# Properties predicted by machine learning for known or invented materials (not calculations)

Calculations on BeHgTe2 in I-42d with ML-r2SCAN meta-GGA yield a vibrational contribution to the free energy at 200 K of -2.1 meV/atom. With ML-r2SCAN meta-GGA, we obtain for Y$_3$FeB$_4$Rh$_6$ in P-3m1 an elastic stiffness C11 of 314 GPa. With ML-r2SCAN meta-GGA, we obtain for Zr2RuPdBi2 in I-42d a k²_max (thickness-shear mode) of 4.0 %. With ML-r2SCAN meta-GGA, we obtain for Ca$_2$Al$_4$Ga$_2$Pd$_5$ in P1 a quasi-static Q$_{LSPR}$ (−ε$_1$/ε$_2$) at 633 nm of 0.85. Calculations on Ac$_7$CeSc$_{14}$Ga$_2$Pt$_{21}$ in Cmmm with ML-r2SCAN meta-GGA yield a resistivity–mean free path product along the best axis of 14.9 ×10⁻¹⁶ Ω m². With ML-r2SCAN+rVV10, we obtain for a neutral chlorine vacancy defect in Sr$_4$AsTe$_2$Cl in I4/mmm a change in total supercell magnetisation on introducing a vacancy of 0.976 μB. With ML-r2SCAN meta-GGA, we obtain for V3Sr5P4 in Pm an elastic stiffness C66 of 27.8 GPa. With ML-r2SCAN meta-GGA, we obtain for Y2WO6 in P42/mnm a vibrational contribution to the free energy at 600 K of -55 meV/atom. Calculations on Ra$_2$YInTe$_5$ in Cmc2$_1$ with ML-r2SCAN+rVV10 yield a hydrostatic pressure coefficient of the energy gap of -17 meV/GPa. With ML-r2SCAN+rVV10, we obtain for Bi7H7BrAs2O in P-1 a predicted E$_g$ (direct) of 0.72 eV. Calculations on Cs3Mg(NO3)I4 in Pnma with ML-r2SCAN+rVV10 shifted to the HSE06 gap yield a long-wavelength birefringence of 0.054. With ML-r2SCAN+rVV10, we obtain for LiSr$_2$GaSe$_4$ in I-42m an atomic volume of 25.0 Å3/atom.